1. (1 1 0)-oriented orthorhombic CaHf2O5 surface (space group Cmcm), from the bulk band edges: ML-HSE06 ionization energy 7.03 eV
2. (1 1 2)-oriented orthorhombic RbCuCdS2 surface (space group Cmme), from the bulk band edges: ML-HSE06 ionization energy 5.21 eV
3. (10-14)-oriented rhombohedral CoSnF6 surface (space group R-3), from the bulk band edges: ML-r2SCAN+U ionization energy 8.73 eV
4. (-2 1 1)-oriented triclinic La17Sc15O48 surface (space group P-1), from the bulk band edges: ML-r2SCAN+rVV10 ionization energy 5.97 eV
5. MgSiP2 (space group I-42d), (106) surface, from the bulk band edges: ML-HSE06 ionization energy 5.92 eV
6. (11-20)-oriented trigonal MgHfN2 surface (space group P3m1), from the bulk band edges: ML-HSE06 ionization energy 4.73 eV
7. (0001)-oriented rhombohedral CsSmS2 surface (space group R-3m), from the bulk band edges: ML-r2SCAN+rVV10 (remark: 4f levels left out) ionization energy 2.04 eV
8. (10-14)-oriented rhombohedral La3YZr4O14 surface (space group R-3m), from the bulk band edges: ML-r2SCAN ionization energy 5.61 eV
9. FeAlRh2O6 (space group R-3m), (01-12) surface, from the bulk band edges: ML-HSE06 ionization energy 6.10 eV
10. (1 0 0)-oriented orthorhombic Sr3CrN3 surface (space group Cmcm), from the bulk band edges: ML-HSE06 ionization energy 2.66 eV
11. (0 0 1)-oriented monoclinic C12F8Cl2N4Ni surface (space group P21/c), from the bulk band edges: ML-HSE06 ionization energy 7.34 eV
12. (0 1 0)-oriented monoclinic C11H17N3O3 surface (space group Pc), from the bulk band edges: ML-HSE06 ionization energy 5.88 eV
13. (1 0 -2)-oriented monoclinic LiFeGeO4 surface (space group Pc), from the bulk band edges: ML-r2SCAN+U ionization energy 7.46 eV
14. (0 1 0)-oriented triclinic In2(C2O4)(HPO3)2·4H2O surface (space group P-1), from the bulk band edges: ML-HSE06 ionization energy 8.17 eV
15. (0 2 1)-oriented triclinic C14H18O12Se2Zn surface (space group P-1), from the bulk band edges: ML-HSE06 ionization energy 6.71 eV
16. (1 0 1)-oriented tetragonal Mg2SeS surface (space group I-42d), from the bulk band edges: ML-HSE06 ionization energy 6.95 eV